Task: estimate the ML-DFT-PBEsol result for Hg8SnFeAs10P8 in R3m.
Answer: volumetric mass density 7.09 g/cm^3

Q: What does ML-optB86b-vdW give for InAmH2O4 in R-3m?
A: The volumetric mass density is 7.74 g/cm^3.

Task: estimate the ML-r2SCAN+rVV10 result for W2O11Nb2 in Pnma.
Answer: volumetric mass density 5.40 g/cm^3

Q: What does ML-r2SCAN+rVV10 give for MnFeCuAuSe4 in P1?
A: The volumetric mass density is 6.52 g/cm^3.

Task: estimate the ML-DFT-r2SCAN result for ZnMgSr in P2_1/c.
Answer: volumetric mass density 3.44 g/cm^3

Q: What does ML-DFT-r2SCAN give for HgGeTe3 in Pnma?
A: The volumetric mass density is 6.25 g/cm^3.

Q: What does ML-DFT-r2SCAN give for ZnWCr2 in Fm-3m?
A: The volumetric mass density is 10.7 g/cm^3.

Task: estimate the ML-r2SCAN+U result for W9AlSr2S14O6 in Fd-3m.
Answer: volumetric mass density 6.94 g/cm^3

Q: What does ML-DFT-r2SCAN give for SrCa5 in P4/mmm?
A: The volumetric mass density is 1.77 g/cm^3.

Task: estimate the ML-DFT-r2SCAN result for W2TiB in Immm.
Answer: volumetric mass density 13.4 g/cm^3

Q: What does ML-DFT-HSE06 give for Ga3Ag3TeSe5Cl6 in P1?
A: The volumetric mass density is 4.18 g/cm^3.

Task: estimate the ML-DFT-r2SCAN result for Rh6AgMg8Ca6 in P4/mbm.
Answer: volumetric mass density 4.38 g/cm^3